Ti5B2P in I4/mcm; ML-DFT (r2SCAN); estimated energy gap: 0.0 eV
ZnO (11−20) with a Re (0001) overlayer; ML-r²SCAN+rVV10 with HSE06 band edges; n-type barrier height: 0.0 eV
ScAgP2Se6 in P-31c, Se-site Br; ML-hybrid DFT (HSE06) (remark: further charges may be stable); (+/0) level relative to the valence band maximum: 1.0 eV
GeRu2O5 in Pm; ML-DFT (r2SCAN); formation enthalpy: -1.3 eV per atom
amorphous Te0.63Ge0.28As0.05P0.04; ML-r²SCAN+rVV10 (remark: a learned potential made the glass); Young's modulus E: 22 GPa
IrSrSb3 in Pbcm, (210) surface plane; ML-DFT (r2SCAN); surface energy per unit area: 0.7 J/m2
AgLaSb in P63/mmc, one silver and one antimony atom with their lattice sites swapped, charge: 0; ML-r²SCAN+rVV10; total energy change on exchanging the positions of two nearby atoms: 2.2 eV
Tb2SBr2 in P4/m, (001) surface plane; ML-r²SCAN+D4; WF: 3.3 eV
Mn9La2Y in R-3m, (11-26) surface plane; ML-DFT (r2SCAN); surface energy per unit area: 1.2 J/m2
BaZrN2 in I-42d; ML-DFT (r2SCAN); formation enthalpy: -1.4 eV per atom
Cu4Zr3As4 in Immm, (110) surface plane; ML-RPBE; RPBE-calculated hydrogen adsorption energy ΔE_H*: -0.4 eV
C3HF6KO4S2 in C2/c; ML-r²SCAN+rVV10; hole effective mass mp*: 14 m_e
β-Al0.75In0.25GaO3/β-Al0.75Ga1.25O3 on β-AlIn0.25Ga0.75O3(010); an ML model of a dielectric-dependent hybrid with spin–orbit coupling (remark: this method failed a lab check); valence band offset Ev(β-Al0.75In0.25GaO3) − Ev(β-Al0.75Ga1.25O3): 0.0 eV
Al (100)–1L TiS3 interface; ML-r²SCAN+rVV10 with HSE06 band edges (remark: this method failed a lab check); n-type barrier height: 0.1 eV
amorphous Si0.7Ta0.3O2.15/InAs insulator-semiconductor interface; ML-r²SCAN with hybrid band edges (remark: a learned potential made the glass; this method failed a lab check); CBO (Si0.7Ta0.3O2.15 minus InAs): 3.7 eV
Sn2SiO6 in P4222, (101) surface plane; ML-r²SCAN+rVV10; IP: 7.5 eV